ML-r²SCAN predicts that Mg₂NbNi (Ama2) has an absorption of a small sphere in water (700 to 1350 nm) of 4.41 μm²/μm³.

ML-HSE06 + SOC predicts that Al0.0625Ga0.9375N/Mg0.3125Zn0.6875O on GaN(0001) has an estimated second layer's gap of 3.32 eV.

ML-r²SCAN gives Ti₄CoIn (F4̄3m) a permittivity at 633 nm (ε1) of 4.1.

ML-r2SCAN+rVV10 gives ScAl₃ (100) grown on BaSiO₃ (001) an interface dipole of 2.99 eV.

ML-r2SCAN+rVV10 with HSE06 band edges predicts that a film of RbHoO₂ (101̄4) on monoclinic Ga₂O₃ (100) (remark: 4f levels left out) has a conduction offset (film less substrate) of 1.99 eV.

ML-r²SCAN predicts that BaSc₄Cd₄HC₈ (Pnma) has a Poisson ratio of 0.262.

ML-r2SCAN+rVV10 gives tetragonal BaTiO₃ (100) grown on CuInS₂ (110) an interface dipole of -0.55 eV.

ML-r²SCAN predicts that TiCo2Ni6 (C2/m) has a bulk over shear modulus of 2.29.